{"formula": "YMgPd4Mn2", "sg": "R-3m", "xc": "ML-r2SCAN meta-GGA", "VLT (10 nm film) [%]": 35.9}
{"formula": "InMg5Cu", "sg": "P4/mmm, no. 123", "xc": "ML-r2SCAN meta-GGA", "VLT (10 nm film) [%]": 18.3}